Within ML-HSE06 + SOC, the Ge$_{0.90625}$Si$_{0.09375}$/Sn$_{0.125}$Si$_{0.875}$ heterojunction on a (110) GaAs substrate (remark: this method failed a lab check) is found to have a conduction band offset E$_c$(Si$_{0.875}$Sn$_{0.125}$) − E$_c$(Si$_{0.09375}$Ge$_{0.90625}$) of -0.30 eV.
Within ML-r2SCAN with HSE06 band edges, a Sc$_5$Pb$_3$/gallium antimonide (100) Schottky contact (remark: this method failed a lab check) is found to have an electron Schottky barrier of 0.19 eV.
Fe$_3$Ru$_5$ in No. 65 was studied in ML-r²SCAN, where its estimated bandgap energy equals 0.00 eV.
Within ML-r2SCAN with HSE06's shift, amorphous yttrium aluminum oxynitride (Y$_{0.72}$Al$_{0.28}$O$_{0.766}$N$_{0.49}$) (remark: a learned potential made the glass; this method failed a lab check) is found to have an estimated Tauc gap of 3.47 eV.
MoC in No. 225 was studied in ML-r2SCAN, quasi-harmonic to first order, where its r2SCAN-calculated average linear thermal expansivity at T = 300 K equals 8.0 ppm/°C.
Pm$\bar{3}$m ErMg (110) grown on I$\bar{4}$3d Sc$_4$C$_3$ (100) was studied in ML-r2SCAN+rVV10 (remark: this method failed a lab check), where its work of separation (WoS) equals 2.06 J/m^2.
Within ML-r²SCAN, a-Y$_{0.45}$Hf$_{0.33}$Zr$_{0.22}$O$_x$ (remark: a learned potential made the glass) is found to have an ε$_s$ of 20.3.
I4/mmm indium (001) grown on P$\bar{4}$m2 Ga$_2$AsP (100) [zincblende (110)] was studied in ML-r2SCAN+rVV10 (remark: this method failed a lab check), where its work of separation (WoS) equals 0.85 J/m^2.
Cr on Sn's site in BeZnSn2As4 in I-4 was studied in ML-HSE06 (remark: further charges may be stable), where its charge-state transition level (0/-) referenced to the VBM equals 0.36 eV.
amorphous Hf$_{0.77}$B$_{0.14}$P$_{0.09}$ alloy was studied in ML-r²SCAN (remark: a learned potential made the glass), where its mass density (ρ) equals 12.85 g/cm3.
MnPd8Sn2 in Immm was studied in ML-r²SCAN, where its estimated bandgap energy equals 0.00 eV.
Within ML-r2SCAN+rVV10 with HSE06 band edges, calcium stannate (001) covered by cadmium (0001) is found to have an electron Schottky barrier of 0.65 eV.
Within ML-r2SCAN and r2SCAN+rVV10, NaAlP$_2$S$_6$ in No. 43 is found to have a static dielectric constant ε$_0$ of 6.7.
Within ML-HSE06, NaCoCrF$_6$ (10$\bar{1}$0) in No. 163 (from the bulk band edges) is found to have an E$_{vac}$ − E$_{VBM}$ of 7.23 eV.
Within ML-r2SCAN with HSE06 band edges, a ScAg/CdZnTe$_2$ (001) Schottky contact (remark: this method failed a lab check) is found to have an electron Schottky barrier of 0.40 eV.
Ca8MnV6Cu6Ru7 in C222 was studied in ML-r²SCAN, where its ω$_p$ equals 2.43 eV.